compound & method & remark & mass per unit volume [g/cc] \\
\hline
amorphous Ta82Al13La5 oxide & ML-r²SCAN+rVV10 & a learned potential made the glass & 7.06 \\
non-crystalline As$_{38}$Mg$_{10}$Se$_{52}$ & ML-r²SCAN+rVV10 & a learned potential made the glass & 4.35 \\
amorphous Ni44W21Ta21B14 & ML-DFT-r2SCAN & a learned potential made the glass & 13.76 \\
non-crystalline 78TiO$_{2}$–22ZrO$_{2}$ (mol%) & ML-r²SCAN+rVV10 & a learned potential made the glass & 4.32 \\
non-crystalline 82HfO$_{2}$–18BaO (mol%) & ML-r²SCAN+rVV10 & a learned potential made the glass & 8.47 \\
amorphous Al60Si25B15 oxide & ML-r²SCAN+rVV10 & a learned potential made the glass & 2.71 \\
amorphous Zr45Al33B22 oxide & ML-r²SCAN+rVV10 & a learned potential made the glass & 4.19 \\
non-crystalline 73.2ZrO$_{2}$–17.5BaO–7.1Ta$_{2}$O$_{5}$–2.2Al$_{2}$O$_{3}$ (mol%) & ML-r²SCAN+rVV10 & a learned potential made the glass & 5.72 \\
non-crystalline Mg$_{0.61}$Si$_{0.24}$Sr$_{0.15}$O$_{0.841}$N$_{0.266}$ & ML-r²SCAN+rVV10 & a learned potential made the glass & 3.24 \\
a-Fe$_{67}$B$_{27}$P$_{6}$ & ML-DFT-r2SCAN & a learned potential made the glass & 7.02 \\
non-crystalline As$_{36}$Sb$_{19}$Si$_{5}$Se$_{40}$ & ML-r²SCAN+rVV10 & a learned potential made the glass & 4.75 \\
amorphous Zn77Mg20In3 oxide & ML-r²SCAN+rVV10 & a learned potential made the glass & 5.06 \\
amorphous Sb44In24Zr22W10 oxide & ML-r²SCAN+rVV10 & a learned potential made the glass & 6.11 \\
amorphous Si91Mg9 oxynitride with 57% N & ML-r²SCAN+rVV10 & a learned potential made the glass & 2.82 \\
amorphous Al63Si35La2 oxide & ML-r²SCAN+rVV10 & a learned potential made the glass & 2.90 \\
non-crystalline B$_{93}$Al$_{7}$ & ML-DFT-r2SCAN & a learned potential made the glass & 4.29 \\